* face-centered cubic palladium, isolated Co solute atom: ML-DFT (r2SCAN) solution energy relative to the elemental solute -0.13 eV
* bcc niobium, isolated Sn solute atom: ML-DFT (r2SCAN) solution energy relative to the elemental solute -0.80 eV
* fcc rhodium, isolated As solute atom: ML-DFT (r2SCAN) solution energy relative to the elemental solute -0.21 eV
* Zr [P6/mmm], dilute Ga solute: ML-DFT (r2SCAN) solution energy relative to the elemental solute -0.85 eV
* aluminum (Al) [P6_3/mmc, no. 194], isolated Hf solute atom: ML-DFT (r2SCAN) solution energy relative to the elemental solute -1.00 eV
* rhenium (Re) [P6_3/mmc, no. 194], isolated Ca solute atom: ML-DFT (r2SCAN) solution energy relative to the elemental solute 3.82 eV
* gold (Au) [Fm-3m, no. 225], isolated Pd solute atom: ML-DFT (r2SCAN) solution energy relative to the elemental solute -0.25 eV
* A15 tungsten, isolated Ta solute atom: ML-DFT (r2SCAN) solution energy relative to the elemental solute -0.14 eV
* Bi [R-3m], dilute Ga solute: ML-r2SCAN+rVV10 solution energy relative to the elemental solute 0.59 eV
* manganese (Mn) [Im-3m, no. 229], isolated Ca solute atom: ML-DFT (r2SCAN) solution energy relative to the elemental solute 2.07 eV
* Ga [P63/mmc], dilute S solute: ML-DFT (r2SCAN) solution energy relative to the elemental solute 0.53 eV
* Ru [P63/mmc], dilute Zr solute: ML-DFT (r2SCAN) solution energy relative to the elemental solute -0.27 eV